Estimated by a model fitted to DFT

Q: What does estimated r²SCAN+rVV10 give for Al (100) on top of rhombohedral InSe (0001) (remark: this method failed a lab check: work of separation)?
A: The work of separation is 0.27 J/m2.